# Estimates from a network trained on simulations for real and hypothetical materials (not first-principles results)

Y3Mg3PdGe2 [P-62m] was studied in ML-DFT (r2SCAN), where its highest plasma frequency equals 3.19 eV.
Within ML-DFT (r2SCAN), orthorhombic AuGeSiP3 [I2_12_12_1] is found to have a highest plasma frequency of 0.91 eV.
Within ML-DFT (r2SCAN), trigonal Ti4Sn2AlN [P-3m1] is found to have a highest plasma frequency of 4.80 eV.
Within ML-DFT (r2SCAN), rhombohedral Ni4Ag3Bi [R-3m] is found to have a highest plasma frequency of 4.57 eV.
Within ML-DFT (r2SCAN), hexagonal Sc4ZnPd20Au7 [P6_3mc] is found to have a highest plasma frequency of 3.32 eV.
Within ML-DFT (r2SCAN), orthorhombic Zr3Ga2Ni2 [Cmmm] is found to have a highest plasma frequency of 4.34 eV.
Within ML-DFT (r2SCAN), Sc4CoBi [C2/c] is found to have a highest plasma frequency of 1.74 eV.
La3MgNiPd16 [P4/mmm] was studied in ML-DFT (r2SCAN), where its highest plasma frequency equals 3.07 eV.
monoclinic AuZn2Ga [P2_1/m] was studied in ML-DFT (r2SCAN), where its highest plasma frequency equals 7.81 eV.
Within ML-DFT (r2SCAN), Mo2Al3 [I4/mmm] is found to have a highest plasma frequency of 4.54 eV.
tetragonal RhPt6Sr [P4/mmm] was studied in ML-DFT (r2SCAN), where its highest plasma frequency equals 4.72 eV.
monoclinic Sc8Rh2Si [Cm] was studied in ML-DFT (r2SCAN), where its highest plasma frequency equals 1.74 eV.